Machine-learning estimates for real and hypothetical materials

C10H22MgO2 [C2/c] | ML-GW (G0W0@r2SCAN) | predicted electronic band gap: 7.53 eV